{"formula": "ditantalum carbide (Ta₂C)", "sg": "P3̄1m", "case": "(101̄0) surface", "xc": "ML-DFT (PBEsol)", "work function [eV]": 3.67}